Machine-learning estimates, not calculations

- hexagonal La2O3 (P-3m1), Sn-on-La substitution as a nearest neighbour of substitutional Li on the La site: ML-estimated HSE06 (remark: shallow levels aren't counted) thermodynamic charge transition level (-1/-3) from the valence band 3.81 eV
- wurtzite AlN (P63mc), complex of Fe at a site normally held by Al and a single N vacancy at nearest-neighbour separation: surrogate HSE06 Fermi-level-dependent binding energy at the valence band's top -0.09 eV
- monoclinic HfO2 (P21/c), one Fe atom in place of a host Hf atom next to a single W atom replacing Hf: ML-predicted HSE06 binding energy (positive if they attract) (Fe_Hf(0) + W_Hf(+2) → Fe_Hf–W_Hf(+2)) 0.1 eV
- α-Al2O3, Li-on-Al substitution adjacent to substitutional Sn on the Al site: ML-HSE06 (remark: shallow levels aren't counted) transition level above valence band (0/-1) 1.07 eV
- 4H-SiC, Ga-on-Si substitution with Zn at a site normally held by C as its nearest neighbour: ML-predicted HSE06 binding energy of the -3 complex -1.46 eV
- wurtzite GaN (P63mc), single Ga vacancy with a single N interstitial as its nearest neighbour: ML-HSE06 pair binding energy at total charge -2 3.19 eV
- bixbyite In2O3, one Ti atom in place of a host In atom with substitutional Li on the In site as its nearest neighbour: ML-estimated HSE06 (remark: shallow levels aren't counted) 0/-1 charge-state transition energy above the VBM 0.9 eV
- zinc-blende InP, Li on In's site next to interstitial H: ML-estimated HSE06 (remark: shallow levels aren't counted) 0/-1 level, VBM-referenced 0.09 eV
- β-Ga2O3, N on the O site beside substitutional C on the Ga sublattice: ML-HSE06 (remark: shallow levels aren't counted) (+2/+1) level measured from the valence band maximum 1.79 eV
- diamond cubic Si (Fd-3m), vacancy left by a missing Si atom adjacent to Ag substituting for Si: surrogate HSE06 binding energy with pair and constituents neutral 3.02 eV
- baddeleyite (ZrO2), interstitial Fe adjacent to a single Ga atom replacing Zr: ML-estimated HSE06 (remark: shallow levels aren't counted) +3/+2 ionization level above the VBM 0.29 eV
- 3C-GaP, Al in place of one Ga atom next to Li at a Ga site: ML-estimated HSE06 defect-pair binding energy for Al_Ga(0) + Li_Ga(0) → Al_Ga–Li_Ga(0) 0.06 eV
- HfSiO4, Ta atom at an interstitial site, q = 0, zircon-type: estimated HSE06 migration energy 0.78 eV
- bulk 2H-WS2, nearest-neighbor pair of a Se_S substitution and As substituting for W: ML-HSE06 complex binding energy for total charge -1 -0.02 eV
- InGaZnO4 (P2/m), nearest-neighbour configuration of the Mg-on-Ga substitution and As substituting for O, an ordered alloy: ML-HSE06 (remark: shallow levels aren't counted) (-1/-2) level measured from the valence band maximum 2.75 eV
- alpha-quartz SiO2 (P3221), Sb occupying one Si site as a nearest neighbour of one Li atom in an interstitial position: ML-predicted HSE06 binding energy (positive if they attract) (Sb_Si(-1) + Li_i(+1) → Sb_Si–Li_i(0)) 1.76 eV
- alpha-SnO (P4/nmm), first-neighbour pair formed by Be occupying one Sn site and substitutional Ga on the Sn site: ML-HSE06 pair binding energy (Be_Sn(0) + Ga_Sn(+1) → Be_Sn–Ga_Sn(+1)) 0.18 eV
- Hf0.5Zr0.5O2 in hafnia's polar orthorhombic form, with Hf and Zr in alternate (001) planes, nearest-neighbour pair of Sb occupying one Hf site and a single Zn atom replacing Hf: estimated HSE06 charge-conserving binding energy for Sb_Hf(+1) + Zn_Hf(-2) → Sb_Hf–Zn_Hf(-1) 0.56 eV
- BN (F-43m), complex of a C atom occupying a N site and Ta on the B site: surrogate HSE06 (remark: shallow levels aren't counted) transition level above valence band (+1/0) 4.36 eV
- zinc-blende GaAs (F-43m), Zr on Ga's site next to interstitial Fe: ML-estimated HSE06 fixed-charge binding energy (q = +2) -0.2 eV
- SrTiO3 (I4/mcm), Cd_int with charge +2, tetragonal: ML-estimated r2SCAN rate-limiting migration barrier 0.95 eV
- cubic diamond (C), 1NN complex of one C atom in an interstitial position with Ga at a site normally held by C: ML-estimated HSE06 energy lowering upon pairing, Ga_C(-1) + C_i(+1) → Ga_C–C_i(0) 2.84 eV
- zinc-blende BAs, interstitial H beside Sn at a B site: estimated HSE06 (remark: shallow levels aren't counted) transition level above valence band (+2/+1) 0.21 eV
- Ge-I, substitutional Al on the Ge site as a nearest neighbour of Zn substituting for Ge: estimated HSE06 (remark: shallow levels aren't counted) energy of the -1/-2 transition below the conduction band bottom 0.47 eV
- rutile SnO2, Cl_i defect as a nearest neighbour of N at an interstitial site: ML-predicted HSE06 (remark: shallow levels aren't counted) +2/+1 level, VBM-referenced 1.54 eV
- ZnO (P63mc), Pd in interstitial configuration with charge +3, wurtzite: surrogate r2SCAN migration energy 0.95 eV
- LiTaO3 (R3c), interstitial Mn with charge +2, rhombohedral: surrogate HSE06 migration energy 1.56 eV
- SiGe, ordered as zinc blende (the real alloy is random), Mg_Ge-P_Si pair: ML-HSE06 complex binding energy with E_F at the valence band's top 0.88 eV
- bulk 2H-MoS2, Sc_int in charge state +3: ML-HSE06 migration barrier 1.29 eV